{"compound": "SrIn2O4 (strontium indium oxide)", "space_group": "No. 44", "method": "ML-PBE0", "electronic permittivity": 3.83}
{"compound": "SrAgPO4", "space_group": "No. 164", "method": "ML-r²SCAN", "electronic permittivity": 3.07}
{"compound": "BiFe3Ti5O16 (bismuth iron titanium oxide)", "space_group": "No. 42", "method": "ML-r²SCAN", "electronic permittivity": 6.65}
{"compound": "MgCdIn8GeS12", "space_group": "No. 42", "method": "ML-r²SCAN and HSE06", "electronic permittivity": 6.11}
{"compound": "YBi3S6 (yttrium bismuth sulfide)", "space_group": "No. 11", "method": "ML-r²SCAN and r²SCAN+rVV10", "electronic permittivity": 9.6}
{"compound": "Mg2Si2As3P", "space_group": "No. 5", "method": "ML-HSE06", "electronic permittivity": 8.3}
{"compound": "VHfO4", "space_group": "P3m1", "method": "ML-HSE06", "electronic permittivity": 4.69}
{"compound": "Bi2Ge3O6", "space_group": "No. 166", "method": "ML-r²SCAN", "electronic permittivity": 6.71}
{"compound": "NH4Ga8(PH4)Br10", "space_group": "No. 1", "method": "ML-r²SCAN", "electronic permittivity by r2SCAN": 4.03}
{"compound": "CuAlS2 (copper aluminum sulfide)", "space_group": "No. 122", "method": "ML-r²SCAN", "electronic permittivity": 6.03}
{"compound": "Ca3MnSn2O9 (calcium manganese tin oxide)", "space_group": "No. 2", "method": "ML-r²SCAN", "electronic permittivity": 4.90}
{"compound": "Sr2Zn2O2TeSe", "space_group": "No. 1", "method": "ML-HSE06", "electronic permittivity": 4.91}
{"compound": "K2CaP2O7", "space_group": "No. 15", "method": "ML-r²SCAN", "electronic permittivity": 2.43}
{"compound": "ZnHg2Ru3Br6F12", "space_group": "C2/m", "method": "ML-HSE06", "electronic permittivity": 3.64}
{"compound": "FeRuSbO6", "space_group": "No. 102", "method": "ML-HSE06", "electronic permittivity": 5.76}
{"compound": "C8H9BrF3NO", "space_group": "No. 1", "method": "ML-HSE06", "electronic permittivity": 2.45}
{"compound": "NaVO2(TeO3)", "space_group": "P212121", "method": "ML-HSE06", "electronic permittivity": 3.84}
{"compound": "BaTeF6", "space_group": "No. 148", "method": "ML-r²SCAN and r²SCAN+rVV10", "electronic permittivity": 2.69}
{"compound": "Rb4Tl4Si2SnGeSe12", "space_group": "No. 8", "method": "ML-r²SCAN", "electronic permittivity by r2SCAN": 5.52}
{"compound": "TlFe(SO4)2", "space_group": "No. 164", "method": "ML-HSE06", "electronic permittivity": 3.07}
{"compound": "CrHAsO3·H2O", "space_group": "No. 14", "method": "ML-r²SCAN and r²SCAN+rVV10", "electronic permittivity": 3.14}
{"compound": "Na5F7 (sodium fluoride)", "space_group": "No. 2", "method": "ML-HSE06", "electronic permittivity": 1.94}
{"compound": "Sc2InBi9O18 (scandium indium bismuth oxide)", "space_group": "No. 16", "method": "ML-r²SCAN", "electronic permittivity by r2SCAN": 5.64}
{"compound": "Na2PdAs2 (sodium palladium arsenide)", "space_group": "No. 63", "method": "ML-r²SCAN and r²SCAN+rVV10", "electronic permittivity": 11.4}